| crystal | symmetry | theory | result |
|---|---|---|---|
| In2HgAs | R-3m | ML-r2SCAN+rVV10 | elastic constant C44 19 GPa |
| Ag₁₁ScV₁₂F₇₂ | C2/m, No. 12 | ML-r2SCAN meta-GGA | net magnetization 0.02 T |